# Neural-network predictions for real and hypothetical materials

ML-r2SCAN gives RhPd₂IrGa₂Lu₄ (No. 42) a shear modulus of elasticity of 37.2 GPa.